Surrogate-model predictions

θ-Al2O3, V_O-mediated P_O diffusion, 1+ charge state; surrogate HSE06; migration barrier 2.87 eV